RuTaAlB [P63mc] by ML-r2SCAN → reflectivity at the dip wavelength 41 %
La4Co2SiPtAu5 [P21/m, No. 11] by ML-r2SCAN → reflectivity at the dip wavelength 45 %
Ni4Zr3Ge2Si2 [Immm, No. 71] by ML-r2SCAN → reflectivity at the dip wavelength 46 %
AlPdSc2 [P4/mmm, No. 123] by ML-r2SCAN → reflectivity at the dip wavelength 41 %
Cu3YSr4O9 [Pm-3n, No. 223] by ML-r2SCAN → reflectivity at the dip wavelength 4 %
Al4ZnCu3Y2 [P-4m2, No. 115] by ML-r2SCAN → reflectivity at the dip wavelength 42 %
FeNaB [P4/nmm, No. 129] by ML-r2SCAN+rVV10 → reflectivity at the dip wavelength 30 %
Sc3Ir4Al [P4/mmm] by ML-r2SCAN → reflectivity at the dip wavelength 32 %
BiPdRhSc [F-43m, No. 216] by ML-r2SCAN → reflectivity at the dip wavelength 40 %
Ir2Mg2Ba [P4/mbm, No. 127] by ML-r2SCAN → reflectivity at the dip wavelength 47 %
Ni5Al14Mg2Sr3 [Pm-3m, No. 221] by ML-r2SCAN → reflectivity at the dip wavelength 53 %
In2NbZr3 [Cmmm, No. 65] by ML-r2SCAN → reflectivity at the dip wavelength 51 %
Sn2Zr [Fddd, No. 70] by ML-r2SCAN → reflectivity at the dip wavelength 49 %
InVMg [Pnma, No. 62] by ML-r2SCAN → reflectivity at the dip wavelength 52 %
Ni3Cr [Pm-3m, No. 221] by ML-r2SCAN → reflectivity at the dip wavelength 60 %
YSr2O3 [Immm, No. 71] by ML-r2SCAN → reflectivity at the dip wavelength 1 %